Predictions of a model fitted to DFT for possibly hypothetical materials (not first-principles results).

When Mn2Ni2Ir (Pna21, No. 33) is calculated with ML-r2SCAN, the bulk modulus is 181 GPa.
We ran ML-r²SCAN+rVV10 on Cs2Na4Zn2O5 (P42/mnm, No. 136) and found that its electron effective mass is 0.4 electron masses.
When the (010) surface of MnFe2O5 (Cc) is calculated with ML-r²SCAN+U, the ionization energy is 6.5 eV.
When P4O6S (P21/c, No. 14) is calculated with ML-r²SCAN+rVV10, the formation energy is -1.5 eV per atom.
We ran ML-r²SCAN with HSE06 band edges on the Ag vacancy in AgPt2S4 (P2/m, No. 10) (growth conditions giving the lowest defect formation energy) (remark: further charges may be stable) and found that its formation energy with Fermi level in mid gap is 0.5 eV.
We ran ML-r²SCAN+rVV10 on amorphous Si77B23 oxide (remark: a learned potential made the glass) and found that its density is 2.1 g/cm³.
We ran ML-r²SCAN+rVV10 with HSE06 band edges on a rhombohedral RbDyO2(10-14)/cubic HfO2(110) heterostructure (remark: 4f levels left out) and found that its valence offset (film less substrate) is -0.6 eV.
We ran ML-r²SCAN+rVV10 with HSE06 band edges on LaScO3(001) (orthorhombic perovskite type) with a Ni(001) overlayer and found that its electron barrier is 2.3 eV.
We ran ML-r²SCAN+rVV10 on TiO2(101) (anatase structure) with a Pd(001) overlayer (remark: this method failed a lab check) and found that its work of separation is 1.1 J/m².
We ran ML-r2SCAN on amorphous SiO2/HfO2 with a dipole layer of Sn oxide (10.9×10¹⁴ cations/cm²) (remark: a learned potential made the glass; this method failed a lab check; the HfO2 is largely crystalline) and found that its threshold shift is -0.02 V.
When amorphous Ge31Te25O21Se23 is calculated with ML-r²SCAN+rVV10 (remark: a learned potential made the glass), the Young's modulus is 25 GPa.
We ran ML-r²SCAN+rVV10 with HSE06 band edges on Cu in an interstitial position in Mn3O2Te (Ibam, No. 72) (remark: further charges may be stable) and found that its transition level above valence band (+1/0) is 1.4 eV.
When a film of Ta3Ag on HfSiO4 is calculated with ML-r2SCAN (remark: a learned potential made the glass), the unrelaxed work of separation is 1.1 J/m².
We ran ML-r²SCAN, quasi-harmonic to first order on CaMg2As2 (P-3m1, No. 164) and found that its mean linear thermal expansion at 300 K by r2SCAN is 13 10⁻⁶/K.
When Ag2HgZn2 (R-3m, No. 166) is calculated with ML-r²SCAN+rVV10, the bulk modulus is 96 GPa.
We ran ML-HSE06 on CaCsCoN2 (C2/m, No. 12) and found that its estimated band gap is 1.8 eV.